Machine-learning estimates, not calculations

According to ML-estimated HSE06, a complex of a single Zr atom replacing Ca and O at a site normally held by F at nearest-neighbour separation in CaF2 (Fm-3m) has a defect-pair binding energy for O_F(-1) + Zr_Ca(+1) → O_F–Zr_Ca(0) of 1.12 eV.

According to ML-estimated HSE06, N at a site normally held by B immediately neighbouring substitutional Si on the B site in h-BN (P63/mmc) (remark: shallow levels aren't counted) has a transition level below conduction band (+1/0) of 2.45 eV.

At the ML-r2SCAN level, Ag migration by the interstitial mechanism in Al2O3 (C2/m) (θ-phase, charge +2) shows a long-range migration barrier of 0.55 eV.

According to ML-estimated HSE06, a chlorine atom occupying an oxygen site next to a sulfur atom occupying an oxygen site in monoclinic ZrO2 has an energy gain upon Cl_O(+1) + S_O(0) → Cl_O–S_O(+1) of 0.35 eV.

At the surrogate HSE06 level, O on the N sublattice next to the V_O defect in Si2N2O (Cmc21) shows a binding energy, neutral complex from neutral partners of 0.88 eV.

At the ML-estimated HSE06 level, the Na_Hf-Hf_i pair in monoclinic HfO2 (remark: shallow levels aren't counted) shows a ε(-2/-3) measured down from the conduction band edge of 0.17 eV.

According to surrogate HSE06, sulfur substituting for oxygen paired with zinc substituting for scandium in cubic Sc2O3 (Ia-3) (remark: shallow levels aren't counted) has a +5/+3 level below the conduction band minimum of 5.31 eV.

According to ML-HSE06, Cu at an interstitial site with Na at a site normally held by Sn as its nearest neighbour in cassiterite (SnO2) (remark: shallow levels aren't counted) has a +1/0 level, VBM-referenced of 0.77 eV.

At the ML-predicted HSE06 hybrid DFT level, a vanadium interstitial defect paired with substitutional iron on the gallium site in β-gallium oxide (C2/m) (remark: shallow levels aren't counted) shows a transition level above valence band (+2/+1) of 2.78 eV.

According to ML-predicted HSE06, Br migration by the interstitial mechanism in ZnSe (F-43m) (zinc-blende, charge +3) has a rate-limiting migration barrier of 1.08 eV.

According to ML-estimated HSE06, In on Zn's site next to interstitial O in sphalerite (ZnS) has a pair binding energy at total charge +1 of 0.11 eV.

According to surrogate HSE06, Be on Ga's site next to Zr on Ga's site in wurtzite GaN has a binding energy (positive if they attract) (Fermi level at mid-gap) of 0.6 eV.

At the surrogate HSE06 level, the Nb_Ce-N_i complex in fluorite CeO2 shows a binding energy associated with Nb_Ce(+1) + N_i(+2) → Nb_Ce–N_i(+3) of 0.52 eV.

At the ML-estimated r2SCAN level, vacancy-assisted N on Ta sites (with V_Ta) in Ta (Im-3m) (bcc) shows an activation energy for migration of 1.36 eV.

According to surrogate HSE06, Al on the C site paired with substitutional Be on the C sublattice in 4H-SiC has a binding energy associated with Al_C(0) + Be_C(0) → Al_C–Be_C(0) of 1.77 eV.

According to ML-estimated HSE06, Hf on Al's site next to interstitial Co in wurtzite AlN has a binding energy at E_F = the valence band's top of -1.25 eV.

At the ML-predicted HSE06 level, a nearest-neighbor pair of interstitial K and interstitial H in C (Fd-3m) shows a defect-pair binding energy for H_i(+1) + K_i(+1) → H_i–K_i(+2) of -0.56 eV.

According to surrogate r2SCAN, the +2 state of interstitial Ta atoms in SiGe, ordered as zinc blende (the real alloy is random) has a migration barrier of 2.16 eV.

According to ML-estimated HSE06, silicon replacing a hafnium atom beside beryllium replacing a zirconium atom in Hf0.5Zr0.5O2 in hafnia's polar orthorhombic form, with Hf and Zr in alternate (001) planes (remark: shallow levels aren't counted) has a +1/0 ionization level above the VBM of 1.08 eV.

At the ML-predicted HSE06 level, Si atom at an interstitial site [+4] in GaP (zinc-blende) shows a migration barrier of 2.07 eV.

At the ML-predicted HSE06 level, the nearest-neighbour configuration of Be at a site normally held by Si and one Lu atom in place of a host Si atom in zircon (ZrSiO4) (remark: shallow levels aren't counted) shows a -2/-3 ionization level above the VBM of 2.4 eV.

At the surrogate HSE06 level, the Te-on-O substitution immediately neighbouring one P atom in place of a host Si atom in α-quartz SiO2 shows a charge-conserving binding energy for P_Si(-1) + Te_O(0) → P_Si–Te_O(-1) of 1.9 eV.

At the ML-HSE06 level, Ca on In's site next to N on O's site in bixbyite In2O3 shows a binding energy for all-neutral constituents of 1.44 eV.

According to surrogate HSE06, Ge at a Zn site next to a W_In substitution in InGaZnO4 (P2/m) (an ordered alloy) has a reaction energy gain for Ge_Zn(+2) + W_In(+2) → Ge_Zn–W_In(+4) of -1.12 eV.

According to ML-estimated HSE06, a complex of fluorine at a phosphorus site and germanium at an indium site in zinc-blende InP (F-43m) (remark: shallow levels aren't counted) has a transition level above valence band (+1/0) of 1.29 eV.

According to surrogate r2SCAN, Ga-site C with an adjacent Ga vacancy with charge -2 in zinc-blende GaSb has a kinetic barrier to long-range diffusion of 2.24 eV.

According to ML-predicted HSE06, a complex of F substituting for O and Ta in place of one Y atom in bixbyite Y2O3 (remark: shallow levels aren't counted) has a location of ε(+3/+2) above the valence band edge of 4.09 eV.

At the ML-estimated HSE06 level, substitutional C on the As sublattice diffusing with a As vacancy [-1] in GaAs (F-43m) (zinc-blende) shows a migration enthalpy of 2.4 eV.

At the estimated HSE06 level, the Si monovacancy with interstitial Li as its nearest neighbour in β-Si3N4 shows a binding energy (positive if they attract) (v_Si(-1) + Li_i(+1) → v_Si–Li_i(0)) of 2.26 eV.

According to ML-predicted HSE06, a complex of substitutional Ga on the O sublattice and a vacant O site in rhombohedral LaAlO3 has a binding energy (positive if they attract) (Ga_O(0) + v_O(+2) → Ga_O–v_O(+2)) of 1.16 eV.

According to ML-estimated HSE06, a single F interstitial paired with the C-on-Mo substitution at nearest-neighbour distance in 2H-MoS2 (P63/mmc) has a binding energy (positive if they attract) (C_Mo(-1) + F_i(-1) → C_Mo–F_i(-2)) of -0.05 eV.

At the estimated HSE06 level, one Co atom in an interstitial position and Na on the Zn sublattice on neighbouring sites in wurtzite ZnO (remark: shallow levels aren't counted) shows a transition level below conduction band (+1/0) of 0.68 eV.